ML estimates for known or invented materials.

Q: What does ML-DFT-r2SCAN give for Ba2Y2Mg2Si3Ag (space group P-4m2, no. 115)?
A: The visible light transmittance of a 10 nm film is 28.8 %.

Q: What does ML-DFT-r2SCAN give for Ni3W (space group P6_3/mmc, no. 194)?
A: The visible light transmittance of a 10 nm film is 9.9 %.

Task: estimate the ML-DFT-r2SCAN result for CrHf3N4 (space group Pm-3m).
Answer: visible light transmittance of a 10 nm film 56.5 %

Q: What does ML-DFT-r2SCAN give for Sn3ZnRh3 (space group P6_3/mmc, no. 194)?
A: The visible light transmittance of a 10 nm film is 34.8 %.

Q: What does ML-DFT-r2SCAN give for Ga3ZnTa12 (space group Pmmm, no. 47)?
A: The visible light transmittance of a 10 nm film is 17.5 %.

Q: What does ML-DFT-r2SCAN give for Al5Pt (space group I4/mcm, no. 140)?
A: The visible light transmittance of a 10 nm film is 11.2 %.

Q: What does ML-DFT-r2SCAN give for BiTh2O (space group Cm, no. 8)?
A: The visible light transmittance of a 10 nm film is 31.2 %.

Q: What does ML-DFT-r2SCAN give for Sn3IrAl3 (space group P6_3/mmc, no. 194)?
A: The visible light transmittance of a 10 nm film is 13.0 %.

Q: What does ML-DFT-r2SCAN give for SnGa2Rh5 (space group Pbam, no. 55)?
A: The visible light transmittance of a 10 nm film is 16.7 %.

Q: What does ML-r2SCAN+U give for Fe2Y2O7 (space group Fd-3m, no. 227)?
A: The visible light transmittance of a 10 nm film is 69.9 %.

Task: estimate the ML-DFT-r2SCAN result for ordered Ba1.5Sr1.5PrAg6Sn5 (space group Pc, no. 7).
Answer: visible light transmittance of a 10 nm film 24.8 %

Q: What does ML-DFT-r2SCAN give for NbGe (space group P2_13, no. 198)?
A: The visible light transmittance of a 10 nm film is 24.0 %.

Task: estimate the ML-DFT-r2SCAN result for Ni23CdSc4P4 (space group I4mm, no. 107).
Answer: visible light transmittance of a 10 nm film 23.5 %

Task: estimate the ML-DFT-r2SCAN result for V4GaSi2Au4 (space group P-3m1, no. 164).
Answer: visible light transmittance of a 10 nm film 20.6 %

Task: estimate the ML-DFT-r2SCAN result for Ca5Zn2Sb (space group I4/mcm).
Answer: visible light transmittance of a 10 nm film 44.6 %

Q: What does ML-DFT-r2SCAN give for ZnBe5 (space group P-62m, no. 189)?
A: The visible light transmittance of a 10 nm film is 17.2 %.